Surrogate-model predictions

F-43m LiZnP(110) on R-3m NaLuS2(10-14) by ML-predicted r2SCAN+rVV10 => work of separation (WoS) 0.8 J m⁻²
SrWO4(001) [I41/a]/Ga2AsP(001) [P-4m2] [zincblende (100)] interface by ML-predicted r2SCAN+rVV10 => work of separation (WoS) 0.95 J m⁻²
Pa(101) [I4/mmm]/SrCN2(01-12) [R-3m] interface by ML-predicted r2SCAN+rVV10 (remark: this method failed a lab check: work of separation) => work of separation (WoS) 1.17 J m⁻²
LuMg(100) [Pm-3m]/ZnS(100) [F-43m] interface by ML-predicted r2SCAN+rVV10 (remark: this method failed a lab check: work of separation) => work of separation (WoS) 3.33 J m⁻²
MoTe2(001) [P21/m]/CsS(011) [Immm] interface by ML-predicted r2SCAN+rVV10 (remark: this method failed a lab check: work of separation) => work of separation (WoS) 0.28 J m⁻²
Fm-3m Al(110) on Fm-3m Co2FeSi(111) by ML-predicted r2SCAN+rVV10 => work of separation (WoS) 4.19 J m⁻²
Zr-terminated Zr2SnC(0001)/Al(001) interface by ML-predicted r2SCAN+rVV10 (remark: this method has passed no lab check, and failed one on pairs that react) => interfacial cleavage energy 3.76 J m⁻²
Im-3m Ta(110) on I41/amd Mo2N(100) by ML-predicted r2SCAN+rVV10 => work of separation (WoS) 4.65 J m⁻²
Im-3m Mo(110) on P21/m HfTe3(001) by ML-predicted r2SCAN+rVV10 => work of separation (WoS) 1.91 J m⁻²
BaMoO3(110) [Pm-3m]/CaSnO3(001) [Pnma] interface by ML-predicted r2SCAN+rVV10 (remark: this method failed a lab check: work of separation) => work of separation (WoS) 2.94 J m⁻²
MoC(11-20) [P-6m2]/AlF3(10-11) [R-3c] interface by ML-predicted r2SCAN+rVV10 (remark: this method failed a lab check: work of separation) => work of separation (WoS) 0.95 J m⁻²
P63/mmc Ti2AlC(0001) on I4/mcm Fe2B(001) by ML-predicted r2SCAN+rVV10 => work of separation (WoS) 5.13 J m⁻²